Values estimated by a neural network for known or invented materials:

When Al3Tl4Zn12GaS20 (P1) is calculated with ML-DFT (r2SCAN), the effective mass of the hole polaron is 2.34 mₑ.
When the InSb (111)A [F-43m]/MoTe₂ (0001) [P6₃/mmc] interface is calculated with ML-r2SCAN+rVV10, the interface dipole potential is -0.09 eV.
We ran ML-r2SCAN+rVV10 shifted to the HSE06 gap on Al₇InGa₈Hg₈Te₃₂ (I-4, No. 82) and found that its threshold energy for direct absorption of 10 per micrometer is 2.32 eV.
When LiPa2CuS6 (Cmcm) is calculated with ML-r2SCAN+rVV10, the max. phononic bandgap width is 5 cm^-1.
We ran ML-DFT (r2SCAN) on Au₂Ga (Cmc2₁, No. 36) and found that its r.m.s. Fermi speed is 8.9 ×10⁵ m/s.
When NbRu₂B₄ (Immm, No. 71) is calculated with ML-DFT (r2SCAN) (remark: probably metallic, and in good metals electrons carry most of the heat), the κ_L,min is 2.20 W/(m K).
When the Ag (100) [Fm-3m]/KI (110) [Fm-3m] interface is calculated with ML-r2SCAN+rVV10, the interface dipole potential is 1.10 eV.
When Ti₅Pt₄In (P-3, No. 147) is calculated with ML-DFT (r2SCAN), the cohesive energy is 5.73 eV atom⁻¹.